Mg$_{3}$Ti$_{4}$Al$_{3}$Si$_{8}$N$_{6}$ [P-6m2, No. 187] / ML-r2SCAN / least unscreened plasma energy over polarisations 0.77 eV
CaCo$_{5}$Zn$_{4}$ [P4/mmm, No. 123] / ML-r2SCAN / least unscreened plasma energy over polarisations 2.55 eV